Calculated results with some random noise added

A complex of substitutional F on the O sublattice and a Zr_Hf substitution in polar orthorhombic HfO2 was studied in approximate HSE06, where its binding energy (positive if they attract) (F_O(0) + Zr_Hf(0) → F_O–Zr_Hf(0)) equals 0.23 eV.
Within approximate HSE06, Li on Ga's site next to Sc on Ga's site in wurtzite GaN (P63mc) is found to have a reaction energy gain for Li_Ga(-1) + Sc_Ga(0) → Li_Ga–Sc_Ga(-1) of 0.09 eV.